Provenance: each value below was estimated by a machine-learned model emulating the named method, and none was calculated or measured. Some random noise has been added.

For the segregation energy (dopant energy at the best interface site minus that inside the semiconductor) for the Cr_i defect at the interface of NiSb on Ge(001) (remark: an idealized interface), the ML-estimated r2SCAN value is -2.26 eV.
Going by ML-estimated r2SCAN, the best-site segregation energy for a single Ni interstitial at the interface of amorphous SiO2 on SiGe3(001) (remark: an idealized interface; a learned potential made the glass) should be -0.4 eV.
The short answer is that the ML-estimated r2SCAN segregation energy (energy change on moving the dopant from inside the semiconductor to its most stable interface site) for an extra W atom between lattice sites placed at the amorphous AlLaO3-on-Ge(001) interface (remark: an idealized interface; a learned potential made the glass) is about -1.7 eV.
If you need the interface segregation energy (referenced to the dopant inside the semiconductor, negative if the best interface site attracts it) for an extra Zn atom between lattice sites at the junction of La5Si3 (relaxed from COD 1531377) and Si(001) (remark: an idealized interface), ML-estimated r2SCAN gives about -1.7 eV.
Note on interstitial Nb at the boundary between SiGe(110) and a film of Co (hcp) (remark: an idealized interface): minimum segregation energy (interface minus semiconductor interior, at the most favourable site) with ML-estimated r2SCAN is -1.96 eV.
ML-estimated r2SCAN | an extra B atom between lattice sites at the SiGe(110) face beneath a layer of Tm (remark: an idealized interface) | interfacial dopant segregation energy | -2.8 eV
Modelling an interface between Ru (hcp) and Si(111) containing one C atom in place of a host Si atom (remark: an idealized interface) with ML-estimated r2SCAN, one finds that the dopant segregation energy is -0.9 eV.
